Surrogate-model predictions

{"formula": "I4/m Ti5Te4(100) on P4/nmm ZrSiS(001)", "xc": "ML-predicted r2SCAN+rVV10", "work of separation (WoS) [J m⁻²]": 0.28}